Surrogate-model predictions for real and hypothetical materials

Calculations on InCuTm (Amm2, no. 38) with ML-r2SCAN yield an interband ε2 (0.5 eV) of 50.

Calculations on Sc$_6$Si$_2$B (P-62m, no. 189) with ML-r2SCAN yield an interband ε2 (0.5 eV) of 27.

Calculations on FeW$_2$Zr$_8$ (C2/m, no. 12) with ML-r2SCAN yield an interband ε2 (0.5 eV) of 98.

With ML-r2SCAN, we obtain for Ba2Zn4Sn3Ge (P-4m2) an interband ε2 (0.5 eV) of 44.

Calculations on Cu6In6Sn (Immm) with ML-r2SCAN yield an interband ε2 (0.5 eV) of 141.

With ML-r2SCAN+U, we obtain for Ni$_3$BiO$_6$ (R3, no. 146) an interband ε2 (0.5 eV) of 13.

Calculations on Al$_3$Fe$_2$Th$_3$ (Cmcm, no. 63) with ML-r2SCAN yield an interband ε2 (0.5 eV) of 77.

Calculations on Ga$_4$PtLa (Cmcm, no. 63) with ML-r2SCAN yield an interband ε2 (0.5 eV) of 77.

With ML-r2SCAN, we obtain for In$_2$Co$_4$Sr$_3$ (C2/m, no. 12) an interband ε2 (0.5 eV) of 42.

Calculations on Rh$_6$HfAs$_4$ (P-6m2, no. 187) with ML-r2SCAN yield an interband ε2 (0.5 eV) of 45.

Calculations on ScMgCe (P-62m, no. 189) with ML-r2SCAN yield an interband ε2 (0.5 eV) of 74.

With ML-r2SCAN, we obtain for Co6InGa (Pmm2) an interband ε2 (0.5 eV) of 76.

Calculations on ZnMn3Te6 (R3) with ML-r2SCAN yield an interband ε2 (0.5 eV) of 43.

With ML-r2SCAN, we obtain for Sr2MnCu2Ge3Ir2 (P-4m2) an interband ε2 (0.5 eV) of 48.

With ML-r2SCAN, we obtain for Rh$_2$Pd$_{18}$V$_3$AlSc$_9$ (Pm, no. 6) an interband ε2 (0.5 eV) of 73.

Calculations on SnIrRhMg (F-43m, no. 216) with ML-r2SCAN yield an interband ε2 (0.5 eV) of 37.

Calculations on Ga$_2$ZnTa$_5$Zr (Cmmm, no. 65) with ML-r2SCAN yield an interband ε2 (0.5 eV) of 74.

With ML-r2SCAN, we obtain for Sc3Al3Si2B4Mo3 (C2) an interband ε2 (0.5 eV) of 36.

With ML-r2SCAN, we obtain for Al$_3$Ga$_3$Ta$_2$ (P-4m2, no. 115) an interband ε2 (0.5 eV) of 9.

With ML-r2SCAN, we obtain for Hg$_2$V$_6$Ta$_3$B$_{16}$ (Immm, no. 71) an interband ε2 (0.5 eV) of 75.

Calculations on RhV$_2$Ir$_2$ (Cmcm, no. 63) with ML-r2SCAN yield an interband ε2 (0.5 eV) of 86.

With ML-r2SCAN, we obtain for AgSrLaSi$_3$ (Fmmm, no. 69) an interband ε2 (0.5 eV) of 22.

Calculations on Ni$_3$Nb$_2$Sc$_{10}$La$_6$ (Pnnm, no. 58) with ML-r2SCAN yield an interband ε2 (0.5 eV) of 85.

With ML-r2SCAN, we obtain for Ga$_2$VLi$_2$Si$_{12}$ (Cm, no. 8) an interband ε2 (0.5 eV) of 12.

Calculations on Ba2Bi2Sn (P4/mbm) with ML-r2SCAN yield an interband ε2 (0.5 eV) of 37.

With ML-r2SCAN+rVV10, we obtain for In4PTe3 (I4/mmm) an interband ε2 (0.5 eV) of 28.

With ML-r2SCAN, we obtain for V$_5$Nd$_{12}$N$_{15}$ (P-62m, no. 189) an interband ε2 (0.5 eV) of 29.

Calculations on Rh$_{13}$Ru$_{13}$La$_2$ (Fm-3c, no. 226) with ML-r2SCAN yield an interband ε2 (0.5 eV) of 221.

Calculations on AgNi$_2$La$_5$ (I4/mcm, no. 140) with ML-r2SCAN yield an interband ε2 (0.5 eV) of 101.

Calculations on PdNiSi$_4$ (P2$_1$/c, no. 14) with ML-r2SCAN yield an interband ε2 (0.5 eV) of 52.

With ML-r2SCAN, we obtain for Zr3PS2 (Immm) an interband ε2 (0.5 eV) of 60.

Calculations on Sr2MgSi2 (C2/m) with ML-r2SCAN yield an interband ε2 (0.5 eV) of 8.